monoclinic S₈Sb₂Te (C2/m)
functional: ML-DFT (r2SCAN)
estimated energy gap: 0.71 eV

tetragonal Y₃Zn₂AlSi₂O₁₂ (I4₁/acd)
functional: ML-hybrid DFT (HSE06)
estimated energy gap: 5.52 eV